A fitted model's guesses for real and hypothetical materials:

ML-r²SCAN+rVV10 run on cubic ZnSe(110)/rhombohedral KNdTe2(10-14) interface finished: dipole potential step across the interface = 0.9 eV
ML-r²SCAN+rVV10 run on cubic MgRh2O4(110)/tetragonal SnO2(100) interface finished: dipole potential step across the interface = -1.4 eV
ML-r²SCAN+rVV10 run on rhombohedral Ti8C5(01-12)/cubic C(100) interface finished: dipole potential step across the interface = -2.2 eV
ML-r²SCAN+rVV10 run on tetragonal AlInAs2(100) [zincblende (110)]/tetragonal SrAu2O4(112) interface finished: dipole potential step across the interface = -0.4 eV
ML-r²SCAN+rVV10 run on orthorhombic InVO4(011)/orthorhombic CsPbBr3(010) interface finished: dipole potential step across the interface = 0.2 eV
ML-r²SCAN+rVV10 run on cubic ScPd3(100)/hexagonal SrCuAs(10-10) interface finished: dipole potential step across the interface = 0.9 eV
ML-r²SCAN+rVV10 run on hexagonal BeO(11-20)/trigonal Mg3Sb2(0001) interface finished: dipole potential step across the interface = -0.4 eV
ML-r²SCAN+rVV10 run on P4/nmm PrOCl(001) on P42/nmc HfO2(101) finished: dipole potential step across the interface = -0.3 eV
ML-r²SCAN+rVV10 run on cubic Pt(100)/tetragonal LaCuOS(102) interface finished: dipole potential step across the interface = 1.9 eV
ML-r²SCAN+rVV10 run on tetragonal AgAuF4(110)/trigonal SrZn2P2(0001) interface finished: dipole potential step across the interface = 0.8 eV
ML-r²SCAN+rVV10 run on Fm-3m CaO(100) on P-3m1 PdS2(0001) finished: dipole potential step across the interface = -0.9 eV
ML-r²SCAN+rVV10 run on Fm-3m NaBr(100) on I41/amd TiO2(112) finished: dipole potential step across the interface = -0.6 eV
ML-r²SCAN+rVV10 run on hexagonal Ta2GaC(0001)/tetragonal SrS2(112) interface finished: dipole potential step across the interface = 1.9 eV
ML-r²SCAN+rVV10 run on cubic PbS(100)/cubic GaP(110) interface finished: dipole potential step across the interface = -1.0 eV
ML-r²SCAN+rVV10 run on P312 SrGeTeO6(0001) on P63/mmc GaSe(0001) finished: dipole potential step across the interface = -0.3 eV
ML-r²SCAN+rVV10 run on orthorhombic LaGaO3(100)/tetragonal Ba2TiSi2O8(110) interface finished: dipole potential step across the interface = 0.8 eV
ML-r²SCAN+rVV10 run on cubic LaTe(100)/tetragonal PrOI(001) interface finished: dipole potential step across the interface = -0.1 eV
ML-r²SCAN+rVV10 run on cubic Li2O(111)/monoclinic PbTi3O7(001) interface finished: dipole potential step across the interface = -2.1 eV
ML-r²SCAN+rVV10 run on monoclinic CuAl(11-2)/tetragonal BiOF(001) interface finished: dipole potential step across the interface = 0.8 eV
ML-r²SCAN+rVV10 run on cubic K2O(111)/cubic Cs2SnCl6(111) interface finished: dipole potential step across the interface = -2.2 eV
ML-r²SCAN+rVV10 run on hexagonal Cr2AlC(0001)/cubic GaN(100) interface finished: dipole potential step across the interface = -2.6 eV
ML-r²SCAN+rVV10 run on R-3m Sr3P2O8(0001) on I-42d CuAlTe2(110) finished: dipole potential step across the interface = -1.8 eV
ML-r²SCAN+rVV10 run on trigonal Ti6O(0001)/tetragonal ZnGeP2(110) interface finished: dipole potential step across the interface = -0.1 eV
ML-r²SCAN+rVV10 run on cubic Mo(100)/cubic BaF2(110) interface finished: dipole potential step across the interface = 2.6 eV
ML-r²SCAN+rVV10 run on cubic Sc3InN(110)/cubic InP(110) interface finished: dipole potential step across the interface = -1.7 eV
ML-r²SCAN+rVV10 run on I-42m Zr3GeO8(001) on F-43m CdS(100) finished: dipole potential step across the interface = -0.3 eV
ML-r²SCAN+rVV10 run on orthorhombic NaAlF4(010)/cubic Mg2Ge(111) interface, lattice match 2 finished: dipole potential step across the interface = -1.4 eV
ML-r²SCAN+rVV10 run on Cmcm Gd3NbO7(100) on P63/mmc Zr2N2S(0001) finished: dipole potential step across the interface = -2.6 eV
ML-r²SCAN+rVV10 run on HfO2(010) (Pbca)/cubic CaF2(110) interface finished: dipole potential step across the interface = 2.4 eV
ML-r²SCAN+rVV10 run on tetragonal ThOS(001)/trigonal TiS2(0001) interface finished: dipole potential step across the interface = -0.2 eV
ML-r²SCAN+rVV10 run on cubic SrCl2(111)/cubic MgO(100) interface finished: dipole potential step across the interface = 0.1 eV
ML-r²SCAN+rVV10 run on cubic TlBr(100)/rhombohedral Cr2O3(01-12) interface, lattice match 2 finished: dipole potential step across the interface = -0.8 eV